Estimates, from a fitted model

# ML-estimated band gap energy [eV]
CdTb0.04Te0.96 | 1.54
Bi5Cs3O9 | 2.79
SnS1.7Mg0.3 | 1.36
Cs2AgBiBr1.3I4.7 | 1.99
NiK2Ge3Se8 | 1.66
Cr3Tl3As6PS22 | 1.49
AgZn2AlSe4 | 2.37
Si0.4Ge0.6O2 | 6.32
CeCN2Br | 3.06
Cu2MnSn0.6Si0.4S4 | 1.90
AgTlPS3 | 2.41
CrCaTe4 | 0.27
CuBeO2 | 2.15
TaLaO2Cl [Imma, No. 74] | 0.90
Ag3.76K0.24B3Si3BrO12 | 3.88
CuIn0.64Al0.36S2 [I-42d, No. 122] | 2.00